Machine-learning estimates, not calculations

Mo on the Si site paired with a Si vacancy in charge state +2 in 4H-SiC was studied in estimated HSE06, where its rate-limiting migration barrier equals 5.75 eV. Substitutional tin on the hafnium site paired with vanadium in an interstitial position in ferroelectric orthorhombic HfO2 was studied in ML-predicted HSE06 (remark: shallow levels aren't counted), where its transition level above valence band (-1/-2) equals 4.62 eV.